* MnRuIrSn [P42/mmc]: ML-r²SCAN energy width ΔE of the hyperbolic window 0.000 eV
* rubidium potassium iridium hydride (RbK2IrH6) [Fm-3m]: ML-r²SCAN VB1–VB2 splitting 0.000 eV
* phosphorus(V) sulfide [R3c]: ML-r2SCAN+rVV10 net magnetization 0.000 μ_B/atom
* Ti-Rh-Pd-Ga compound Ti2RhPdGa2 [P-6m2]: ML-r²SCAN net magnetization 0.001 μ_B/atom